Values estimated by a neural network for known or invented materials:

When ordered Zn0.6Hg0.4Te0.5S0.5 (C2/m) is calculated with ML-HSE06 with spin-orbit coupling where it matters, averaged at 300 K, over all directions, the mean hole mass in HSE06 is 0.44 mₑ.
We ran ML-r2SCAN+U+rVV10 on ScAl2VTeCl14 (C2/c) and found that its hole mass is 13.5 m_e.
When C10H11N3O (Cc) is calculated with ML-r2SCAN+rVV10, the hole mass is 8.8 m_e.
When Cs2NpI2Br4 (I4/mmm) is calculated with ML-r2SCAN+rVV10, the hole mass is 3.18 m_e.
We ran ML-HSE06 with spin-orbit coupling where it matters, averaged at 300 K on BaLaCuSe3 (Pnma) and found that its mean hole mass in HSE06 is 1.16 mₑ.
We ran ML-DFT-r2SCAN on SrGaTaO5 (C2/c) and found that its hole mass is 2.93 m_e.
We ran ML-DFT-r2SCAN on BaLaScZrO6 (Pbca) and found that its hole mass is 3.3 m_e.
When C14H9Cl2NO (P21) is calculated with ML-r2SCAN+rVV10, the hole mass is 8.2 m_e.
We ran ML-DFT-r2SCAN on NaVGa2P2O11 (Cc) and found that its hole mass is 6.5 m_e.
When CaZnSi2O6 (C2/c) is calculated with ML-DFT-r2SCAN, the hole mass is 3.4 m_e.
When Ba3La3Pd4NbO18 (R3m) is calculated with ML-DFT-r2SCAN, the hole mass is 4.0 m_e.
We ran ML-DFT-r2SCAN on Ba2MgZr3O9 (C2) and found that its hole mass is 3.06 m_e.